Approximate values from a learned model

Within ML-r2SCAN+rVV10, Ba$_2$AgBi$_3$ in P2$_1$3 is found to have an interband imaginary permittivity ε″ at 3 eV of 10.7.